Surrogate-model predictions

[ML-predicted HSE] diamond cubic Si [Fd-3m], Ge on Si's site next to interstitial Mn: binding energy (positive if they attract) (Ge_Si(0) + Mn_i(+2) → Ge_Si–Mn_i(+2)) = -0.01 eV
[ML-predicted HSE] theta-alumina, iron–hafnium defect pair (Fe_Al–Hf_Al): binding energy (positive if they attract) (Fe_Al(-1) + Hf_Al(0) → Fe_Al–Hf_Al(-1)) = 0.81 eV